| Crystal | Symmetry | System | Functional | Remark | Result |
|---|---|---|---|---|---|
| MoO3(100) (molybdite type)/Ir(111) interface | - | - | ML-r2SCAN+rVV10 with HSE06 band edges | - | Schottky barrier to the conduction band 0.37 eV |
| Ni2P | #62 | - | ML-r²SCAN | - | ρ(300 K) 36.4 μΩ-cm |
| Pt3Sn(111) on Si3N4(10−10) (β-silicon nitride structure) | - | - | ML-r2SCAN+rVV10 with HSE06 band edges | - | Schottky barrier to the conduction band 4.08 eV |
| a-SnO2-WO3 (37 mol% WO3, balance SnO2) | - | - | ML-r2SCAN+rVV10 | a learned potential made the glass | density 6.35 g cm⁻³ |
| Ag3Cd2Ge2NaSe8 | #1 | - | ML-r²SCAN | - | average linear thermal expansivity at T = 300 K 7.7 10⁻⁶/K |
| crystalline Ti3Zn gate on a-Al2O3, with 2 O/nm² at the interface | - | - | ML-r²SCAN | a learned potential made the glass; this method failed a lab check | effective metal work function 3.75 eV |
| amorphous Ta65Si24Sr11 oxide | - | - | ML-r²SCAN | a learned potential made the glass | DC dielectric constant 13.3 |
| C3Cr2Ti(015) surface | #71 | - | ML-r²SCAN | - | E_vac − E_F 4.29 eV |
| Ge2Li4S4Te3Zn | #5 | - | ML-r2SCAN+rVV10 | - | G 16.5 GPa |
| AuSn(0001)/Ba2ZnN2(110) interface | - | - | ML-r2SCAN+rVV10 | this method failed a lab check | ideal work of separation 1.35 J/m² |
| Ga2PdSr2 | #12 | - | ML-r²SCAN | - | bulk elastic modulus 41.8 GPa |
| Ag3Cr2Cu2F14Tl | #46 | - | ML-r2SCAN+U | - | ΔE_f -2.13 eV/atom |
| B2Ir | #61 | - | ML-HSE06 | - | estimated band gap 0.00 eV |
| AlClCo8Ir8 | #216 | - | ML-PBEsol | - | ρ(300 K) 67 μΩ-cm |
| Cr2InSi3 | I-43m | - | ML-r²SCAN | - | ħω_p 1.92 eV |
| MnO4U | #60 | - | ML-r²SCAN | - | estimated band gap 0.73 eV |
| Bi3Co gate on a-Al2O3 | - | - | ML-r²SCAN | a learned potential made the glass; this method failed a lab check | effective metal work function 4.31 eV |
| a-Al0.405Si0.375Ta0.12Y0.1O1.5N0.2 | - | - | ML-r²SCAN | a learned potential made the glass | estimated electronic gap counting tail states 3.46 eV |
| BeHg4S5 | #82 | Be vacancy, Δμ at the growth limit of lowest defect ΔH_f | ML-r2SCAN with HSE06 band edges | further charges may be stable | formation energy with the Fermi level at midgap 1.30 eV |
| N2O6Sc12Zn4Zr3 | #225 | - | ML-r²SCAN | - | ΔE_f -1.88 eV/atom |
| AgFeO7P2(100) surface | #2 | from the bulk band edges | ML-HSE06 | - | valence band maximum below the vacuum level 8.38 eV |
| amorphous La49Nb36Hf15 oxide | - | - | ML-r2SCAN+rVV10 | a learned potential made the glass | tensile modulus 85 GPa |
| CaN4Na2Os | #121 | - | ML-r²SCAN | - | estimated band gap 1.82 eV |
| Au2BaSrY | #119 | - | ML-r²SCAN | - | estimated band gap 0.00 eV |